- (01-12) In2S3 surface (R-3): ML-r2SCAN meta-GGA predicted surface gap 0.9 eV